Estimated by a model fitted to DFT

Formula	Symmetry	Case	Theory	Remark	Result
α-quartz SiO2	P3221	Se in place of one O atom paired with a Cr atom at an interstitial site	ML-estimated HSE06	shallow levels aren't counted	thermodynamic charge transition level (+1/0) from the valence band 4.63 eV
polar orthorhombic HfO2	-	niobium at a hafnium site paired with a tellurium atom occupying an oxygen site	surrogate HSE06	shallow levels aren't counted	E(+7/+5) − E_VBM 0.57 eV
zinc-blende ZnS	-	first-neighbour pair formed by Te occupying one S site and Sb substituting for Zn	estimated HSE06	shallow levels aren't counted	transition level above valence band (0/-1) 2.54 eV
θ-Al2O3	-	Fe_i-Na_i pair	ML-HSE06	shallow levels aren't counted	+2/+1 level relative to the VBM 3.73 eV
3C-SiC	-	one Sb atom in place of a host Si atom immediately neighbouring substitutional Te on the Si site	ML-predicted HSE06	shallow levels aren't counted	transition level above valence band (+2/+1) 2.07 eV
InGaZnO4	P2/m	B atom occupying an In site paired with a W atom occupying a Zn site, an ordered alloy	ML-predicted HSE06	shallow levels aren't counted	ε(+3/+2) referenced to the valence band edge 2.18 eV
cubic CaF2	-	Na at an interstitial site and a single C atom replacing Ca side by side	surrogate HSE06	shallow levels aren't counted	(+3/+1) level measured from the valence band maximum 4.68 eV
wurtzite GaN	-	complex of tin substituting for gallium and a lithium atom at an interstitial site	ML-predicted HSE06	shallow levels aren't counted	transition level above valence band (+2/0) 3.04 eV